Calculated results with some random noise added

| Formula | Space group | Case | Method | Remark | Result |
|---|---|---|---|---|---|
| C | Fd-3m | N on C's site next to Si on C's site | approximate HSE06 | - | E_bind (isolated defects minus complex) for neutral pair from neutral constituents 1.83 eV |
| monoclinic HfO₂ | - | complex of F incorporated on the O sublattice and N in an interstitial position (F_O–Nᵢ) | approximate HSE06 | F_O–N_i can rearrange into a lower defect; N_i can rearrange into a lower defect | E_bind (isolated defects minus complex) for (F_O-Nᵢ)••• from F_O• + Nᵢ•• 0.06 eV |
| monoclinic ZnGaInO₄ | P2/m | complex of Hf incorporated on the In sublattice and Sn incorporated on the In sublattice (HfIn–SnIn), compositionally ordered alloy | approximate HSE06 | - | E_bind (isolated defects minus complex) for neutral pair from neutral constituents -0.05 eV |
| zinc-blende ZnS | F4̄3m | complex of Al incorporated on the Zn sublattice and a vacancy on the S sublattice (AlZn–VS) | approximate HSE06 | - | E_bind (isolated defects minus complex) for (Al_Zn-V_S)′ from Al_Zn• + V_S′′ 0.89 eV |
| cubic Sc₂O₃ | - | complex of Zr incorporated on the Sc sublattice and H in an interstitial position (Zr_Sc–Hᵢ) | approximate HSE06 | - | E_bind (isolated defects minus complex) for (Zr_Sc-Hᵢ)× from Zr_Sc• + Hᵢ′ 0.73 eV |
| monoclinic ZrO₂ | P2₁/c | complex of Hf incorporated on the Zr sublattice and a vacancy on the O sublattice (HfZr–VO) | approximate HSE06 | - | E_bind (isolated defects minus complex) for (Hf_Zr-V_O)• from Hf_Zr× + V_O• 0.04 eV |
| quartz (SiO₂) | P3₂21 | complex of Al incorporated on the Si sublattice and S incorporated on the O sublattice (AlSi–SO) | approximate HSE06 | Al_Si–S_O(+3) may not be converged; S_O(+2) may not be converged; the host may rearrange around S_O(+2) | E_bind (isolated defects minus complex) for (Al_Si-S_O)••• from Al_Si• + S_O•• 3.85 eV |
| h-BN | P63/mmc | O on N's site next to O on N's site | approximate HSE06 | - | E_bind (isolated defects minus complex) for Fermi level at the valence band maximum -1.83 eV |
| zinc-blende GaAs | - | complex of As on the Ga site and C incorporated on the As sublattice (AsGa–CAs) | approximate HSE06 | - | E_bind (isolated defects minus complex) for neutral pair from neutral constituents 1.18 eV |
| alpha-Al2O3 | R-3c | Si on Al's site next to interstitial O | approximate HSE06 | - | E_bind (isolated defects minus complex) for (Si_Al-Oᵢ)′′′ from Si_Al′ + Oᵢ′′ 0.44 eV |
| 4H-SiC | P63mc | interstitial N next to interstitial N | approximate HSE06 | the host may rearrange around N_i–N_i(+2); N_i can rearrange into a lower defect | E_bind (isolated defects minus complex) for Fermi level at the valence band maximum 3.42 eV |
| β-Ga₂O₃ | - | complex of Cl incorporated on the O sublattice and Zr incorporated on the Ga sublattice (ClO–ZrGa) | approximate HSE06 | - | E_bind (isolated defects minus complex) for Fermi level at the host's own trapped hole's level -0.73 eV |
| monoclinic ordered Hf₀.₅Zr₀.₅O₂ | Pc | complex of Al incorporated on the Hf sublattice and Si incorporated on the Hf sublattice (AlHf–SiHf), compositionally ordered alloy | approximate HSE06 | - | E_bind (isolated defects minus complex) for (Al_Hf-Si_Hf)× from Al_Hf× + Si_Hf× 0.88 eV |
| wurtzite GaN | P6₃mc | complex of Be incorporated on the Ga sublattice and Sn incorporated on the Ga sublattice (BeGa–SnGa) | approximate HSE06 | - | E_bind (isolated defects minus complex) for neutral pair from neutral constituents 3.67 eV |
| diamond-cubic Ge | Fd3̄m | complex of As at a substitutional site and F in an interstitial position (As_Ge–Fᵢ) | approximate HSE06 | - | E_bind (isolated defects minus complex) for Fermi level at the valence band maximum 0.21 eV |
| zinc-blende Si₀.₅Ge₀.₅ | - | complex of B incorporated on the Ge sublattice and F in an interstitial position (B_Ge–Fᵢ), compositionally ordered alloy | approximate HSE06 | B_Ge–F_i can rearrange into a lower defect; F_i can rearrange into a lower defect | E_bind (isolated defects minus complex) for (B_Ge-Fᵢ)′′ from B_Ge′ + Fᵢ′ -0.49 eV |